Ag<sub>13</sub>Ba<sub>3</sub>Ga<sub>5</sub>HgTl [Cmcm, no. 63], neutral mercury monovacancy, Hg-rich regime by ML-r²SCAN -> formation energy 0.86 eV
NaScS2 [R-3m], neutral S vacancy, S-rich by ML-r²SCAN -> formation energy 4.73 eV
TbMnC [P42/mmc], neutral C vacancy, C-rich by ML-r²SCAN -> formation energy 1.81 eV
Be2SbBr [I-42d], neutral Br vacancy, Br-rich by ML-r²SCAN -> formation energy 3.71 eV
Cd<sub>6</sub>Se<sub>5</sub>Te [P3m1, no. 156], neutral selenium monovacancy, Se-rich regime by ML-HSE -> formation energy 2.83 eV
Ag<sub>2</sub>Cu<sub>2</sub>S<sub>4</sub>Ti [I-42m, no. 121], neutral silver monovacancy, Ag-rich regime by ML-r2SCAN+rVV10 -> formation energy 0.56 eV
NiCu2Au5 [P4/mmm], neutral Ni vacancy, Ni-rich by ML-r²SCAN -> formation energy 0.28 eV
Mo<sub>13</sub>O<sub>33</sub> [P1, no. 1], neutral oxygen monovacancy, O-rich regime by ML-r²SCAN -> formation energy 3.79 eV
Ba<sub>7</sub>O<sub>24</sub>Ru<sub>8</sub> [Pm-3m, no. 221], neutral oxygen monovacancy, O-rich regime by ML-r²SCAN -> formation energy 2.90 eV
CuPt<sub>4</sub>Ti<sub>3</sub> [Pmma, no. 51], neutral titanium monovacancy, Ti-rich regime by ML-r²SCAN -> formation energy 2.33 eV
Se<sub>8</sub>V<sub>9</sub> [P1, no. 1], neutral vanadium monovacancy, V-rich regime by ML-r²SCAN -> formation energy 0.57 eV
Ga<sub>5</sub>Sn<sub>3</sub> [P6<sub>3</sub>/mcm, no. 193], neutral gallium monovacancy, Ga-rich regime by ML-r²SCAN -> formation energy -0.13 eV
Br<sub>4</sub>LiSb [C2/c, no. 15], neutral bromine monovacancy, Br-rich regime by ML-r2SCAN+rVV10 -> formation energy 2.21 eV
BiO<sub>24</sub>Sr<sub>8</sub>Zr<sub>7</sub> [P-1, no. 2], neutral oxygen monovacancy, O-rich regime by ML-r²SCAN -> formation energy 2.82 eV
CaMgNi2Ge2 [P-3m1], neutral Ca vacancy, Ca-rich by ML-r²SCAN -> formation energy 3.26 eV
O<sub>8</sub>SnZr<sub>3</sub> [Immm, no. 71], neutral oxygen monovacancy, O-rich regime by ML-r²SCAN -> formation energy 4.84 eV
Bi<sub>2</sub>FeLa<sub>4</sub> [I4/mmm, no. 139], neutral lanthanum monovacancy, La-rich regime by ML-r²SCAN -> formation energy 1.19 eV
InNiTa [F-43m, no. 216], neutral nickel monovacancy, Ni-rich regime by ML-r²SCAN -> formation energy 2.94 eV
KNbO<sub>13</sub>P<sub>4</sub> [P2<sub>1</sub>2<sub>1</sub>2<sub>1</sub>, no. 19], neutral oxygen monovacancy, O-rich regime by ML-r²SCAN -> formation energy 3.59 eV
Ac<sub>2</sub>O<sub>15</sub>Te<sub>4</sub> [P-1, no. 2], neutral tellurium monovacancy, Te-rich regime by ML-r²SCAN -> formation energy 9.37 eV
Zr2AgC [Cmcm], neutral C vacancy, C-rich by ML-r²SCAN -> formation energy 2.71 eV
Al<sub>9</sub>Au<sub>4</sub>Be<sub>2</sub> [P6<sub>3</sub>/mmc, no. 194], neutral beryllium monovacancy, Be-rich regime by ML-r²SCAN -> formation energy 0.41 eV
K<sub>12</sub>Li<sub>3</sub>NaO<sub>24</sub>Pt<sub>8</sub> [Cm, no. 8], neutral oxygen monovacancy, O-rich regime by ML-HSE -> formation energy 1.63 eV
CaGeO<sub>5</sub>Si [P2<sub>1</sub>2<sub>1</sub>2<sub>1</sub>, no. 19], neutral oxygen monovacancy, O-rich regime by ML-r²SCAN -> formation energy 4.22 eV
Al39TiN40 [Cm], neutral N vacancy, N-rich by ML-r²SCAN -> formation energy 4.52 eV
As<sub>2</sub>S<sub>3</sub>Sc<sub>4</sub> [Cm, no. 8], neutral sulfur monovacancy, S-rich regime by ML-r²SCAN -> formation energy 4.19 eV
FeNi<sub>2</sub>Pd<sub>9</sub> [P4/mmm, no. 123], neutral iron monovacancy, Fe-rich regime by ML-r²SCAN -> formation energy 1.71 eV
AsSnTe [Cmcm, no. 63], neutral tin monovacancy, Sn-rich regime by ML-r2SCAN+rVV10 -> formation energy 0.63 eV
Zr6Pd7Ga16 [Fm-3m], neutral Zr vacancy, Zr-rich by ML-r²SCAN -> formation energy 2.23 eV
Li7NpTe2 [I41md], neutral Te vacancy, Te-rich by ML-r2SCAN+rVV10 -> formation energy 4.36 eV
Na2MgInF7 [Imma], neutral In vacancy, In-rich by ML-r²SCAN -> formation energy 12.50 eV
Li<sub>2</sub>Mg<sub>2</sub>SiSr<sub>2</sub>Te<sub>3</sub> [Pm, no. 6], neutral tellurium monovacancy, Te-rich regime by ML-r²SCAN -> formation energy 4.22 eV